Rough figures, taken from calculations and perturbed at random.

For silicon hopping between interstitial positions in AlN (neutral), we find the approximate r2SCAN meta-GGA upper-bound estimate of the three-dimensional migration energy barrier to be 1.44 eV.
The short answer is that the approximate r2SCAN meta-GGA upper-bound estimate of the three-dimensional migration energy barrier for nickel hopping between interstitial positions in hexagonal BeO (P63mc, hexagonal, wurtzite, neutral) is 1.5 eV.
For hydrogen hopping between interstitial positions in orthorhombic NiSi (Pnma, orthorhombic, orthorhombic), the upper-bound estimate of the three-dimensional migration energy barrier expected from approximate r2SCAN meta-GGA is 0.9 eV.
Evaluating the upper-bound estimate of the three-dimensional migration energy barrier for aluminum hopping between interstitial positions in orthorhombic Si2N2O (Cmc21, orthorhombic, orthorhombic, +1 charge state) with approximate r2SCAN meta-GGA gives 3.7 eV.
Evaluating the upper-bound estimate of the three-dimensional migration energy barrier for sodium hopping between interstitial positions in trigonal La2O3 (P-3m1, trigonal, hexagonal, +1 charge state) with approximate r2SCAN meta-GGA gives 2.69 eV.
Going by approximate r2SCAN meta-GGA, the upper-bound estimate of the three-dimensional migration energy barrier for Ti migration by the interstitial mechanism in InGaAs2 (P-4m2, ordered zinc-blende, charge +2, unpaired electrons: 2) should be about 1.07 eV.
